Estimates for ideal, clean interfaces

According to ML-r2SCAN+rVV10, an orthorhombic Cu2GeTe3(010)/cubic ErSb(100) junction has a work of separation per unit area of 0.67 J m-2.
At the ML-r2SCAN+rVV10 level, Ama2 Sr2GeSe4(010) on Fd-3m Gd2Sn2O7(110) shows a work of separation per unit area of 0.83 J m-2.
According to ML-r2SCAN+rVV10, a tetragonal Ta4N5(001)/scheelite-type HfGeO4(001) junction (remark: this method failed a lab check: work of separation) has a work of separation per unit area of 2.16 J m-2.
At the ML-r2SCAN+rVV10 level, a hexagonal SrAg5(0001)/CrB-type NiB(111) junction shows a work of separation per unit area of 2.31 J m-2.
At the ML-r2SCAN+rVV10 level, an orthorhombic Ag2BaSnS4(100)/rhombohedral Sb2Te2Se(0001) junction shows a work of separation per unit area of 0.29 J m-2.
At the ML-r2SCAN+rVV10 level, a bcc Na(111)/cubic LaPb3(111) junction shows a work of separation per unit area of 0.76 J m-2.
According to ML-r2SCAN+rVV10, Fd-3m LuRh2(111) on P63/mmc WSe2(0001) (remark: this method failed a lab check: work of separation) has a work of separation per unit area of 1.12 J m-2.
At the ML-r2SCAN+rVV10 level, a C15 MgCu2(100)/cubic SrTe(100) junction (remark: this method failed a lab check: work of separation) shows a work of separation per unit area of 1.15 J m-2.
At the ML-r2SCAN+rVV10 level, a cubic NbC(100)/hexagonal GaS(0001) junction (remark: this method failed a lab check: work of separation) shows a work of separation per unit area of 0.61 J m-2.
According to ML-r2SCAN+rVV10, the Fe(110)–SrMoO4(001) (scheelite type) interface (remark: this method failed a lab check: a work of adhesion's change between two substrates) has an interface separation energy of 1.18 J m-2.
At the ML-r2SCAN+rVV10 level, a rhombohedral RbHoS2(0001)/rhombohedral KDyS2(0001) junction shows a work of separation per unit area of 1.28 J m-2.
At the ML-r2SCAN+rVV10 level, an orthorhombic OsP2(010)/trigonal La2O3(0001) junction shows a work of separation per unit area of 1.11 J m-2.